MgFe4S5 (Cc, No. 9) was studied in ML-HSE06, where its predicted band gap equals 2.2 eV.
Within ML-r²SCAN, YNi2Al9 (P6/mmm, No. 191) is found to have a resistivity at 300 K of 22 μΩ cm.
a Ti12PtGe3(112) slab (Pmmm, No. 47) was studied in ML-RPBE, where its adsorption energy of OH by RPBE equals -2.3 eV.
Within ML-HSE06, ordered Mg0.25Zn0.75Te (Pmc21, No. 26) is found to have a predicted band gap of 2.5 eV.
a Sc8In8PdF(021) slab (Cmmm, No. 65) was studied in ML-r²SCAN, where its work function equals 3.8 eV.
ordered Ti0.25Hf0.75P (Pm-3m, No. 221) was studied in ML-r2SCAN, from the Fermi surface, where its mean plasma frequency equals 6.3 eV.
Within ML-r²SCAN, NiAuSn (F-43m) is found to have a bulk modulus of 124 GPa.
Within ML-r²SCAN, a neutral O vacancy in Sc2CO (P63mc) (O-rich) is found to have a formation energy of 6.7 eV.
Within ML-r2SCAN+U, Ta4Nb6Ni20O45 (C2) (at 300 K) is found to have an isotopically pure lattice thermal conductivity of 7 W/(m K).
a TiNb3O6(210) slab (Pmma, No. 51) was studied in ML-r2SCAN+rVV10, where its surface energy equals 1.7 J/m2.
CuSiO4 (P3121, No. 152) was studied in ML-HSE06, where its predicted band gap equals 2.4 eV.
Within ML-r²SCAN, crystalline Sb/Al2O3, with 7 interfacial O atoms per nm² (remark: a learned potential made the glass) is found to have a unrelaxed work of separation of 2.0 J/m².
a-Ge–As–Se–S (13 at.% Ge, 46 at.% As, 5 at.% Se and 36 at.% S) was studied in ML-HSE06 (remark: a learned potential made the glass), where its predicted gap without tail states equals 2.2 eV.
Within ML-r2SCAN+rVV10 with HSE06 band edges, P63mc GaN(10-10) on top of Pbca PdS2(001) is found to have a valence offset (film less substrate) of -1.1 eV.
Within ML-r²SCAN, a Cu2Au2O5(01-18) slab (R3m, No. 160) is found to have a surface energy of 0.7 J/m2.
P63/mmc Mg3BN3(10-10) on Pmn21 Ag3PS4(100) was studied in ML-r2SCAN+rVV10 (remark: this method failed a lab check), where its work of separation equals 0.9 J/m².
Within ML-r2SCAN with HSE06 band edges, O vacancy in Ca8Cu2O9 (C2/m) (in the growth that favours it most) (remark: further charges may be stable) is found to have a formation energy with Fermi level in mid gap of 3.5 eV.
Within ML-r2SCAN with HSE06 band edges, N_Se in RuMo2Se4 (P-1, No. 2) (in the growth environment that most promotes this defect) (remark: further charges may be stable) is found to have a formation energy with Fermi level in mid gap of 2.1 eV.
Within ML-r²SCAN, YPS (Pnma, No. 62) (remark: without LO-TO splitting) is found to have a highest zone-center phonon of 411 cm-1.
Within an ML model of the study of adsorption in HSE06 (starting from r2SCAN's structures), a Pd2S(111) slab (Pnma, No. 62) is found to have an adsorption energy of CO by HSE06 of -1.3 eV.
a Ni11MgP4(100) slab (P1, No. 1) was studied in ML-RPBE, where its adsorption energy of O by RPBE equals 0.1 eV.
Within ML-r²SCAN, AuNiIn (P-62m, No. 189) is found to have a mean linear thermal expansion at 300 K of 17 ppm/K.
Sc_Au in Na2AuSb (Cmcm, No. 63) (in the growth environment that most promotes this defect) was studied in ML-r2SCAN+rVV10 with HSE06 band edges (remark: further charges may be stable), where its formation energy with Fermi level in mid gap equals 2.0 eV.
BiB3Te6 (P21/m, No. 11) was studied in ML-r2SCAN+rVV10, where its formation energy equals 0.1 eV/atom.